Approximate values from a learned model for real and hypothetical materials (not first-principles results).

When W on Te's site in Ga32O47Te in C2 is calculated with ML-HSE06 (remark: further charges may be stable), the (0/−) acceptor level above the valence band is 2.90 eV.
We ran ML-r2SCAN with HSE06 band edges on a sodium dopant on a calcium site in rhombohedral CaSi(BO3)2 in R-3, no. 148 (remark: further charges may be stable) and found that its (0/−) acceptor level above the valence band is 1.80 eV.
When Fe on Sc's site in ScTaSi3O10 in P2/c is calculated with ML-HSE06 (remark: further charges may be stable), the (0/−) acceptor level above the valence band is 3.50 eV.
We ran ML-r2SCAN with HSE06 band edges on a nitrogen dopant on an oxygen site in monoclinic Mg2HfO4 in C2/m, no. 12 (remark: further charges may be stable) and found that its (0/−) acceptor level above the valence band is 2.32 eV.
We ran ML-r2SCAN+rVV10 with HSE06 band edges on a potassium-on-sulfur antisite defect in tetragonal K5AgO2S in P4/mmm, no. 123 (remark: further charges may be stable) and found that its (0/−) acceptor level above the valence band is 2.67 eV.
When Li on Ca's site in CaZn2CN6 in P-1 is calculated with ML-DD-RSH-CAM (remark: further charges may be stable), the (0/−) acceptor level above the valence band is 1.27 eV.
We ran ML-r2SCAN with HSE06 band edges on a nitrogen dopant on an oxygen site in tetragonal NaGeAlO4 in I-4, no. 82 (remark: further charges may be stable) and found that its (0/−) acceptor level above the valence band is 3.62 eV.
We ran ML-DD-RSH-CAM on a magnesium dopant on a calcium site in hexagonal Ca6AlN5 in P63/mcm, no. 193 (remark: further charges may be stable) and found that its (0/−) acceptor level above the valence band is 2.56 eV.
We ran ML-DD-RSH-CAM on a lithium-on-yttrium antisite defect in rhombohedral Li4CeY3Se8 in R-3m, no. 166 (remark: further charges may be stable) and found that its (0/−) acceptor level above the valence band is 1.10 eV.
When a germanium dopant on an indium site in cubic In2O3 in Ia-3, no. 206 is calculated with ML-PBE0 (remark: further charges may be stable), the (0/−) acceptor level above the valence band is 3.62 eV.
When a silicon dopant on a boron site in rhombohedral BaHf(BO3)2 in R-3c, no. 167 is calculated with ML-HSE06 (remark: further charges may be stable), the (0/−) acceptor level above the valence band is 4.14 eV.
When a fluorine dopant on an oxygen site in orthorhombic ZnInGaO4 in Cmcm, no. 63 is calculated with ML-r2SCAN with HSE06 band edges (remark: further charges may be stable), the (0/−) acceptor level above the valence band is 3.10 eV.
When a lead dopant on a bismuth site in trigonal BaMg5Bi4 in P-3m1, no. 164 is calculated with ML-r2SCAN+rVV10 with HSE06 band edges (remark: further charges may be stable), the (0/−) acceptor level above the valence band is 0.00 eV.
When a native nitrogen interstitial in rhombohedral SrCN2 in R-3m, no. 166 is calculated with ML-r2SCAN with HSE06 band edges (remark: further charges may be stable), the (0/−) acceptor level above the valence band is 2.22 eV.
We ran ML-HSE06 on N on O's site in Lu4AgBi2SbO14 in P21/c (remark: further charges may be stable) and found that its (0/−) acceptor level above the valence band is 1.14 eV.
We ran ML-HSE06 on interstitial H in K3InO3 in P-1 (remark: further charges may be stable) and found that its (0/−) acceptor level above the valence band is 3.13 eV.